Machine-learning estimates, not calculations

hexagonal boron nitride (space group P6$_3$/mmc), diffusion of interstitial cobalt, charge state +1 | ML-predicted HSE06 | migration barrier 0.18 eV
diamond-cubic carbon (space group Fd$\bar{3}$m), V$_{\mathrm{C}}$-mediated Ni$_{\mathrm{C}}$ diffusion, charge state +1 | ML-predicted r2SCAN | migration barrier 6.24 eV
zinc-blende InP (space group F-43m), B on In's site next to interstitial F | ML-HSE06 (remark: shallow levels aren't counted) | E$_{CBM}$ - E(+/0) 0.87 eV
wurtzite AlN (space group P63mc), Mg on Al's site next to P on N's site | ML-estimated HSE06 | association energy (neutral defects, > 0 is attractive) 1.12 eV
diamond-cubic silicon (space group Fd$\bar{3}$m), diffusion of interstitial boron, charge state +3 | surrogate r2SCAN | migration barrier 0.41 eV
m-zirconium dioxide, complex of a vanadium interstitial defect and a substitutional silicon impurity at the zirconium site | estimated HSE06 (remark: shallow levels aren't counted) | E(+/0) - E$_{VBM}$ 3.99 eV
alpha-calcium fluoride, F$_{\mathrm{i}}$-Si$_{\mathrm{F}}$ associate | surrogate HSE06 (remark: shallow levels aren't counted) | E(2−/3−) - E$_{VBM}$ 7.44 eV
NiSi (space group Pnma), N migration by the vacancy mechanism, orthorhombic, on Ni's site, paired with a vacancy of Ni | surrogate r2SCAN | migration barrier 1.98 eV
zinc-blende boron arsenide (space group F$\bar{4}$3m), V$_{\mathrm{B}}$-mediated La$_{\mathrm{B}}$ diffusion, charge state +3 | ML-estimated r2SCAN | migration barrier 3.94 eV
ferroelectric orthorhombic hafnia, Lu$_{\mathrm{Hf}}$-Be$_{\mathrm{Hf}}$ associate | estimated HSE06 | association energy (Be$_{\mathrm{Hf}}^{•}$ + Lu$_{\mathrm{Hf}}^{×}$ -> (Be$_{\mathrm{Hf}}$-Lu$_{\mathrm{Hf}}$)$^{•}$, > 0 is attractive) 1.21 eV
beta-silicon nitride, N$_{\mathrm{Si}}$-Li$_{\mathrm{Si}}$ associate | ML-predicted HSE06 (remark: shallow levels aren't counted) | E(0/−) - E$_{VBM}$ 1.51 eV
ordered Hf$_{0.5}$Zr$_{0.5}$O$_2$ (space group Pc), Y$_{\mathrm{Zr}}$-Te$_{\mathrm{O}}$ associate, compositionally ordered alloy | surrogate HSE06 (remark: shallow levels aren't counted) | E$_{CBM}$ - E(−/3−) 0.26 eV
diamond-cubic germanium, O$_{\mathrm{Ge}}$-As$_{\mathrm{Ge}}$ associate | ML-estimated HSE06 (remark: shallow levels aren't counted) | E(+/−) - E$_{VBM}$ 0.49 eV
alpha-quartz SiO2 (space group P3221), Ca on Si's site next to P on Si's site | ML-HSE06 | association energy (Ca$_{\mathrm{Si}}$′′ + P$_{\mathrm{Si}}^{•}$ -> (Ca$_{\mathrm{Si}}$-P$_{\mathrm{Si}}$)′, > 0 is attractive) 2.61 eV
4H-silicon carbide (space group P6$_3$mc), K$_{\mathrm{i}}$-Sn$_{\mathrm{C}}$ associate | estimated HSE06 | association energy (neutral defects, > 0 is attractive) 0.3 eV
rhombohedral perovskite LAO, Be$_{\mathrm{La}}$-Be$_{\mathrm{La}}$ associate | ML-HSE06 (remark: shallow levels aren't counted) | E(2−/4−) - E$_{VBM}$ 5.14 eV
α-quartz germania (space group P3$_1$21), P$_{\mathrm{Ge}}$-Fe$_{\mathrm{Ge}}$ associate | ML-predicted HSE06 (remark: shallow levels aren't counted) | E(+/0) - E$_{VBM}$ 2.29 eV
zinc-blende cadmium telluride (space group F$\bar{4}$3m), diffusion of interstitial ruthenium, charge state 0 | ML-r2SCAN | migration barrier 0.8 eV
zircon-type ZrSiO$_4$, V$_{\mathrm{O}}$-O$_{\mathrm{Si}}$ associate | surrogate HSE06 | association energy (O$_{\mathrm{Si}}^{×}$ + V$_{\mathrm{O}}^{•}$ -> (O$_{\mathrm{Si}}$-V$_{\mathrm{O}}$)$^{•}$, > 0 is attractive) 2.61 eV
wurtzite gallium(III) nitride (space group P6$_3$mc), Y$_{\mathrm{Ga}}$-Mn$_{\mathrm{Ga}}$ associate | ML-estimated HSE06 | association energy (neutral defects, > 0 is attractive) 0.24 eV
α-SnO (space group P4/nmm), interstitial Cl next to interstitial H | surrogate HSE06 | association energy (Cl$_{\mathrm{i}}$′ + H$_{\mathrm{i}}^{•}$ -> (Cl$_{\mathrm{i}}$-H$_{\mathrm{i}}$)$^{×}$, > 0 is attractive) 0.79 eV
A-type lanthana, K$_{\mathrm{i}}$-C$_{\mathrm{O}}$ associate | ML-predicted HSE06 | association energy (Fermi energy at the conduction band edge, > 0 is attractive) 0.29 eV
GaAs (space group F-43m), Fe migration by the vacancy mechanism, zinc-blende, on Ga's site, paired with a vacancy of Ga, charge -3 | surrogate r2SCAN | migration barrier 1.97 eV
α-Al2O3 (space group R-3c), Li on Al's site next to interstitial Be | ML-HSE06 | association energy (Li$_{\mathrm{Al}}$′′ + Be$_{\mathrm{i}}^{••}$ -> (Li$_{\mathrm{Al}}$-Be$_{\mathrm{i}}$)$^{×}$, > 0 is attractive) 2.81 eV